glassy Sn0.53Ga0.17Si0.15In0.15O1.84 by ML-r2SCAN+rVV10 (remark: a learned potential made the glass) → mass density 5.82 g/cm^3
ZnTa in No. 129, (103) surface by ML-r2SCAN → WF 4.38 eV
amorphous gallium-magnesium (60 at.% Ga and 40 at.% Mg) by ML-r2SCAN+rVV10 (remark: a learned potential made the glass) → formation energy per atom -0.06 eV atom⁻¹
GeRuO3 in R-3, Ru migration by the interstitial mechanism, charge: 2, path: the easiest by ML-HSE06 on a learned potential's paths → migration energy ΔEm 1.28 eV
amorphous Nb72La17Al11 oxide by ML-r2SCAN (remark: a learned potential made the glass) → static relative permittivity εr 21.2
Y6SbSe5 in No. 12 by ML-r2SCAN+rVV10 → bulk elastic modulus 81 GPa
Fe8Tl5S5O5 in No. 87 by ML-r2SCAN → bulk elastic modulus 48.9 GPa
InxAl1−xAs (x = 0.5625)–MgSe1−xTex (x = 0.5) heterointerface, pseudomorphic on GaSb(001) by ML-HSE06+SOC (remark: this method failed a lab check) → CBO (second layer relative to the first layer) 0.97 eV
K8Ba4InTe2As5 in P-1 by ML-r2SCAN+rVV10 → hole effective mass mh* 3.6 m_e
PbGeS2 in No. 14 by ML-r2SCAN+rVV10 → formation energy from the elements -0.48 eV atom⁻¹
AsGaOsO6 in No. 102, at 300 K by ML-r2SCAN+U → phonon thermal conductivity of the isotopically pure crystal 22.1 W/(m K)
Cu(001)/SrO(110) (rock salt structure) interface by ML-r2SCAN+rVV10 with HSE06 band edges → n-type barrier height 1.71 eV
NiIn4Ba8O in No. 123 by ML-PBEsol → shear elastic modulus 13.2 GPa
K4Re2OCl10 in I4/mmm by ML-r2SCAN+rVV10 → shear elastic modulus 11.1 GPa
C6H3Cl2OTl in P21/c by ML-r2SCAN and r2SCAN+rVV10 → static dielectric constant 5.85
IrTc3O8 in P21/c, interstitial H, in the growth that favours it most by ML-r2SCAN with HSE06 band edges (remark: further charges may be stable) → defect formation energy E^f for a mid-gap Fermi level 0.92 eV
Ba24OsV7O40 in I-4m2 by ML-r2SCAN+U → formation energy from the elements -2.87 eV atom⁻¹
AcNiReO6 in P312 by ML-r2SCAN → me* 1.24 m_e
Y3Si6Ag5Te2Rh in Cmmm by ML-r2SCAN → predicted E_gap 0.00 eV
Cr4MoZr in No. 216 by ML-r2SCAN → shear elastic modulus 57 GPa
Mo5Te6 in R-3m, (0001) surface by an ML model of the study of adsorption in HSE06 (starting from r2SCAN+rVV10's structures) → HSE06 adsorption energy of CO -0.70 eV
amorphous As73Ti14La13 oxide by ML-HSE06 (remark: a learned potential made the glass) → predicted bandgap with tail states 4.43 eV
InCuPd2 in No. 123, (111) surface by an ML model of the study of adsorption in HSE06 (starting from r2SCAN's structures) → Ead of H using HSE06 -0.56 eV
Fe(110)/ML WS2 junction by ML-r2SCAN+rVV10 with HSE06 band edges (remark: this method failed a lab check) → n-type barrier height 0.78 eV
V(110) on VC(001) (rock salt structure) by ML-r2SCAN+rVV10 (remark: this method failed a lab check) → separation work 4.54 J m-2
InTl3O6 in No. 148, V_Tl⁰, Tl-rich by ML-r2SCAN → E_form 5.56 eV
InCdPTe in No. 160, temperature: 300 by ML-r2SCAN → average LTC at room temperature excluding isotope scattering, from r2SCAN Boltzmann transport calculations 8.9 W/(m K)
Nb2BaO6 in No. 15 by ML-r2SCAN+rVV10 → shear elastic modulus 51 GPa
P6_3/mmc MoTe2(0001) on top of P2_1/m ZrS3(001) by ML-r2SCAN+rVV10 with HSE06 band edges → VBO (film relative to the substrate) 1.41 eV
Mg3ZnSe4 in P-43m by ML-r2SCAN → shear elastic modulus 19.9 GPa
Be4LaO10B3 in No. 8, vanadium atom occupying a beryllium lattice site, in the growth that favours it most by ML-r2SCAN with HSE06 band edges (remark: further charges may be stable) → defect formation energy E^f for a mid-gap Fermi level 1.19 eV
Hg4SnAgSbTe8 in No. 215 by ML-r2SCAN+rVV10 → plasma frequency 0.84 eV